CrB on a Si(111) substrate, with Ge segregated at the interface was studied in ML-r2SCAN with HSE06 band edges (remark: this method failed a lab check), where its electron Schottky barrier equals 0.5 eV.